Surrogate-model predictions

α-quartz SiO2 (P3221), Mg on Si's site next to interstitial Na | ML-estimated HSE06 | binding energy (positive if they attract) (between neutral defects): 6.93 eV
cubic Y2O3 (Ia-3), Ag–Zr complex (Ag(Y)–Zr(Y)) | ML-estimated HSE06 | binding energy (positive if they attract) (between neutral defects): 4.4 eV
monoclinic ZrO2 (P21/c), La on Zr's site next to interstitial O | surrogate HSE06 | binding energy (positive if they attract) (La_Zr(-1) + O_i(+2) → La_Zr–O_i(+1)): 1.12 eV
monoclinic HfO2, In–N complex (In(Hf)–N(i)) | estimated HSE06 | binding energy (positive if they attract) (In_Hf(0) + N_i(+3) → In_Hf–N_i(+3)): 0.9 eV
4H-SiC (P6_3mc), Mo–P complex (Mo(Si)–P(C)) | ML-estimated HSE06 | binding energy (positive if they attract) (Mo_Si(+1) + P_C(+1) → Mo_Si–P_C(+2)): -0.04 eV
bixbyite In2O3, Mg–Ta complex (Mg(In)–Ta(In)) | ML-predicted HSE06 | binding energy (positive if they attract) (Mg_In(0) + Ta_In(+2) → Mg_In–Ta_In(+2)): 0.28 eV
rhombohedral perovskite LaAlO3, H–K complex (H(i)–K(i)) | ML-predicted HSE06 | binding energy (positive if they attract) (Fermi level at the conduction band's bottom): 0.45 eV
diamond cubic Si (Fd-3m), vacancy–Fe complex (v(Si)–Fe(i)) | surrogate HSE06 | binding energy (positive if they attract) (Fermi level at the valence band's top): 1.27 eV
α-Al2O3 (R-3c), C–Mn complex (C(Al)–Mn(Al)) | ML-HSE06 | binding energy (positive if they attract) (C_Al(-3) + Mn_Al(-1) → C_Al–Mn_Al(-4)): 0.2 eV
2H-MoS2 (P63/mmc), Na on Mo's site next to Si on Mo's site | ML-estimated HSE06 | binding energy (positive if they attract) (Na_Mo(-1) + Si_Mo(0) + h⁺ → Na_Mo–Si_Mo(0)): 1.31 eV
InGaZnO4 (P2/m), Sc–W complex (Sc(Ga)–W(In)), an ordered alloy | estimated HSE06 | binding energy (positive if they attract) (between neutral defects): 0.08 eV
beta-Si3N4, Si–Y complex (Si(N)–Y(Si)) | ML-predicted HSE06 | binding energy (positive if they attract) (Fermi level at the conduction band's bottom): -0.69 eV